Machine-learning estimates, not calculations

| Crystal | Space group | System | Theory | Remark | Result |
|---|---|---|---|---|---|
| fluorite CaF2 | - | Hf on the Ca sublattice immediately neighbouring interstitial Cr | surrogate HSE06 | shallow levels aren't counted | ε(0/-1) − E_V 8.74 eV |
| β-Ga2O3 | - | C occupying one Ga site as a nearest neighbour of the Mo-on-Ga substitution | estimated HSE06 | shallow levels aren't counted | +4/+3 level, VBM-referenced 1.28 eV |
| wurtzite AlN | P63mc | lanthanum replacing an aluminum atom next to scandium at an aluminum site | estimated HSE06 | shallow levels aren't counted | position of the 0/-1 level above the VBM 5.53 eV |
| rutile GeO2 | - | F at an O site next to a Sc atom occupying a Ge site | ML-estimated HSE06 | shallow levels aren't counted | +1/0 ionization level above the VBM 0.22 eV |
| hexagonal La2O3 | - | gallium replacing a lanthanum atom paired with tin replacing a lanthanum atom | ML-estimated HSE06 | shallow levels aren't counted | +1/-1 ionization level above the VBM 3.61 eV |
| cubic Y2O3 | Ia-3 | Zn on the Y sublattice directly beside In at a site normally held by Y | surrogate HSE06 | shallow levels aren't counted | 0/-1 level relative to the VBM 1.16 eV |
| silicon | - | interstitial Na and Se at a site normally held by Si side by side | surrogate HSE06 | shallow levels aren't counted | thermodynamic +1/0 level above the valence band 1.06 eV |
| monoclinic ZrO2 | - | substitutional Te on the O site immediately neighbouring an extra Na atom between lattice sites | estimated HSE06 | shallow levels aren't counted | thermodynamic +5/+3 level above the valence band 1.01 eV |
| zinc-blende GaAs | F-43m | nearest-neighbour configuration of the Cl interstitial and Na at a site normally held by Ga | ML-estimated HSE06 | shallow levels aren't counted | 0/-1 charge-state transition energy above the VBM 0.14 eV |
| Hf0.5Zr0.5O2 in hafnia's polar orthorhombic form, with Hf and Zr in alternate (001) planes | - | Ga_Zr-La_Zr complex | ML-estimated HSE06 | shallow levels aren't counted | -2/-4 ionization level above the VBM 5.51 eV |
| h-BN | - | Be_i-H_i complex | ML-HSE06 | shallow levels aren't counted | energy of the +1/-1 transition above the valence band top 4.99 eV |
| β-Si3N4 | P63/m | O atom occupying a N site next to interstitial Cr | ML-HSE06 | shallow levels aren't counted | -2/-3 level relative to the VBM 5.38 eV |
| wurtzite GaN | - | N monovacancy directly beside an empty N lattice site | ML-predicted HSE06 | shallow levels aren't counted | +4/+2 thermodynamic level (from VBM) 0.1 eV |
| 4H-SiC | - | complex of B substituting for C and an In atom occupying a C site | surrogate HSE06 | shallow levels aren't counted | +1/0 thermodynamic level (from VBM) 0.9 eV |
| tetragonal SrTiO3 | I4/mcm | complex of the B_Ti substitutional defect and an interstitial Mn atom at nearest-neighbour separation | estimated HSE06 | shallow levels aren't counted | +2/+1 charge-state transition energy above the VBM 1.65 eV |
| wurtzite ZnO | - | Ag_Zn-C_Zn complex | surrogate HSE06 | shallow levels aren't counted | transition level above valence band (+2/+1) 0.43 eV |
| α-Al2O3 | - | C on O's site next to Sn on Al's site | ML-HSE06 | shallow levels aren't counted | (+7/+5) level measured from the valence band maximum 0.21 eV |
| monoclinic HfO2 | - | vanadium interstitial complexed with the nickel interstitial | ML-HSE06 hybrid DFT | shallow levels aren't counted | (+4/+3) level relative to the valence band maximum 2.05 eV |
| α-quartz SiO2 | - | interstitial C next to interstitial Cu | ML-predicted HSE06 | shallow levels aren't counted | transition level above valence band (+3/+2) 1.05 eV |
| zinc-blende CdTe | - | Ga_Cd-Ti_Cd pair | ML-predicted HSE06 | shallow levels aren't counted | ε(+2/+1) − E_V 0.57 eV |
| SiGe, ordered as zinc blende (the real alloy is random) | - | complex of C on the Si site and a Cu atom at an interstitial site | ML-predicted HSE06 | shallow levels aren't counted | transition level for +1/0 relative to the VBM 0.83 eV |
| C | Fd-3m | Ni_i interstitial beside substitutional silver on the carbon sublattice | ML-estimated HSE06 | shallow levels aren't counted | (0/-1) level measured from the valence band maximum 2.39 eV |
| hafnon (hafnium(IV) silicate) | - | substitutional phosphorus impurity at the silicon site adjacent to vanadium at an interstitial site | ML-estimated hybrid DFT (HSE06) | shallow levels aren't counted | trap level E<sub>t</sub> − E<sub>v</sub> (4+/3+) 1.98 eV |
| 2H-WS2 | P63/mmc | Zr occupying one W site with Mg substituting for W as its nearest neighbour | ML-HSE06 | shallow levels aren't counted | position of the -2/-3 level above the VBM 1.29 eV |